Estimates from a network trained on simulations for materials that may not exist (not calculations)

* orthorhombic BaCd3Te4 (Pmn21, no. 31): ML-r2SCAN meta-GGA electron polaron effective mass 0.18 m₀
* cubic Ag24Ga7Sb (Pm-3m, no. 221): ML-DFT-LDA elastic modulus 79 GPa
* orthorhombic AuBa2Gd3Sn4 (Amm2, no. 38): ML-r2SCAN meta-GGA imaginary part of the interband dielectric function at 2 eV 17
* monoclinic BrH14La15O8S7 (Pm, no. 6): ML-r²SCAN+rVV10 splitting of the top two valence bands 0.02 eV
* orthorhombic MgRh6Sn2Zn9 (Iba2, no. 45): ML-r2SCAN meta-GGA imaginary part of the interband dielectric function at 0.75 eV 44
* orthorhombic CaFe2Pt (Cmcm, no. 63): ML-r2SCAN meta-GGA imaginary part of the interband dielectric function at 1 eV 31
* tetragonal Ge2LaNiZn (P4/nmm, no. 129): ML-r2SCAN meta-GGA lowest Drude plasma frequency 2.8 eV
* trigonal Au2Ca3Sb (P-3m1, no. 164): ML-r2SCAN meta-GGA optical absorption per unit volume of a small spherical particle in water between 700 and 1350 nm 5.7 μm²/μm³
* monoclinic Ga4IrPdRu2Sc4 (Cm, no. 8): ML-r2SCAN meta-GGA elastic stiffness constant C66 55 GPa
* rhombohedral AgAl8La3 (R3m, no. 160): ML-r2SCAN meta-GGA optical absorption per unit volume of a small spherical particle in water between 700 and 1350 nm 3.5 μm²/μm³
* monoclinic PtTe5 (C2, no. 5): ML-r2SCAN meta-GGA total DOS at the Fermi energy calculated with SOC 0.21 per eV per atom
* Ag2GeS3 (Cmc21), F on S's site, in the growth that favours it most: ML-r²SCAN with HSE06 band edges (remark: further charges may be stable) E_form at the VBM (q = -1) 2.0 eV
* ZnZrTeO6 (P42nm): ML-r2SCAN meta-GGA crystal density 6.0 g/cc
* Au2Bi (I4/mmm): ML-r2SCAN meta-GGA minimum unscreened plasma energy over polarizations 6.4 eV
* triclinic Ba2BiC (P1, no. 1): ML-r²SCAN+rVV10 shifted to the HSE06 gap photon energy at which the direct absorption coefficient reaches 10 μm⁻¹ 1.6 eV
* Cs3AcF6 (P21/c): ML-r2SCAN meta-GGA estimated SOC-corrected band gap 6.4 eV